- amorphous Si0.66Sc0.34Ox: ML-r²SCAN (remark: a learned potential made the glass) predicted bandgap energy with band tails included 4.32 eV
- amorphous Sb63Mg32Ti5 oxynitride with 28% N: ML-r²SCAN (remark: a learned potential made the glass) predicted bandgap energy with band tails included 2.14 eV
- amorphous Ge–As–Se (17 at.% Ge, 14 at.% As and 69 at.% Se): ML-r2SCAN+D3 (remark: a learned potential made the glass) predicted E_gap (excl. tail states) 1.79 eV
- amorphous Ge26Ga16Se50Te8: ML-HSE (remark: a learned potential made the glass) predicted E_gap (excl. tail states) 2.03 eV